## AgLaSn2Te4 (space group P321, no. 150)
ML-r2SCAN+rVV10 results
hole mass: 0.41 m_e

## cubic RbCaF3(100) on cubic CsPbCl3(100)
ML-r2SCAN+rVV10 results
remark: this method failed a lab check
work of separation: 0.58 J/m²

## Nb3TeCl7 homobilayer
ML-r2SCAN+rVV10 results
remark: this method failed a lab check
work of separation: 0.235 J/m²

## K2PaTe4Y (space group P2/m, no. 10)
ML-DFT-HSE06 results
predicted band gap: 0.00 eV

## amorphous Si46Zr28Mg26 oxynitride with 5% N
ML-DFT-r2SCAN results
remark: a learned potential made the glass
static dielectric constant: 10.1

## Zr6FeAl2 on InP(110)
ML-DFT-r2SCAN results
interface energy: -0.89 J/m²

## a-Si2Al2O7 deposited on Si
ML-r2SCAN with hybrid band edges results
remark: a learned potential made the glass; this method failed a lab check
electron barrier: 2.25 eV

## cubic NaF(100)/skutterudite IrAs3(110) heterointerface
ML-r2SCAN+rVV10 with HSE06 band edges results
valence offset (film less substrate): -5.41 eV